InAg2Mo3Pd12 in Pmmm, no. 47 by ML-r2SCAN -> permittivity at 633 nm (ε1) -8